Approximate values from a learned model for real and hypothetical materials (not first-principles results)

[ML-r²SCAN] YLiO2 (P2_1/c): isochoric specific heat at 298 K = 0.614 J/(g K)
[ML-r2SCAN+U] BiB2SbTe2O12 (P1): isochoric specific heat at 298 K = 0.393 J/(g K)
[ML-r²SCAN] ZrNa2Ge2O7 (P-1): isochoric specific heat at 298 K = 0.583 J/(g K)
[ML-r²SCAN] LaTeF (P4/nmm): isochoric specific heat at 298 K = 0.249 J/(g K)
[ML-r²SCAN] TeTa2O8 (C2/c): isochoric specific heat at 298 K = 0.323 J/(g K)
[ML-r²SCAN] Na3PS4 (Pmn2_1): isochoric specific heat at 298 K = 0.771 J/(g K)
[ML-r2SCAN+rVV10] ZnNa4P2 (R-3m): isochoric specific heat at 298 K = 0.730 J/(g K)
[ML-r2SCAN+rVV10] CaSnTeO (R3m): isochoric specific heat at 298 K = 0.309 J/(g K)